Learned estimates of DFT results for real and hypothetical materials (not calculations).

[ML-r2SCAN+rVV10] BaCoCs7Pr21Te31 (C2/m): modulus of rigidity = 18 GPa
[ML-r2SCAN+rVV10] Cmcm ZrSi(001) on Pca21 HfO2(100) (remark: this method failed a lab check): ideal work of separation = 1.7 J/m^2
[ML-r2SCAN] BeRu/amorphous ZrO2 interface (remark: a learned potential made the glass; this method failed a lab check): gate electrode EWF = 4.2 eV
[ML-r2SCAN] AlGaNi6Pd6Zr2 (C2/m): bulk modulus = 185 GPa
[ML-r2SCAN+rVV10] Zn3TeC2O3F12 (P212121), (001) surface: E_vac − E_VBM = 8.5 eV
[ML-r2SCAN with HSE06's shift] a-Ga-Si (9 at.% Si, balance Ga) (remark: a learned potential made the glass; this method failed a lab check): estimated optical band gap (Tauc) = 1.1 eV
[ML-r2SCAN] non-crystalline SiMgON (33.1 at.% Si, 4.5 at.% Mg, 45.5 at.% O and 16.8 at.% N) (remark: a learned potential made the glass): dielectric constant κ (static) = 5.8
[ML-r2SCAN+rVV10] Rh(111) on C-ended W2C(110) (ζ-Fe2N structure) (remark: this method failed a lab check): ideal work of separation = 4.0 J/m^2